These calculated values have been blurred a little, so none is exact

| Formula | Case | Functional | Remark | Result |
|---|---|---|---|---|
| monoclinic HfO2 | substitutional Nb on the Hf sublattice beside Ba at a Hf site | approximate HSE06 | - | transition level for -2/-3 relative to the VBM 4.88 eV |
| 4H-SiC | nearest-neighbor pair of silicon replacing a carbon atom and a Mg_Si substitution | approximate HSE06 | - | ε(0/-1) − E_V 1.22 eV |
| monoclinic ZrO2 | vacancy of O next to a vacancy of Zr | approximate HSE06 | the host may rearrange around v_O–v_Zr(0) | E(0/-2) − E_VBM 1.22 eV |
| α-quartz SiO2 | substitutional Mg on the Si sublattice paired with a Na interstitial | approximate HSE06 | the host may rearrange around Mg_Si–Na_i(+1) | ε(+1/0) above the valence band maximum 1.8 eV |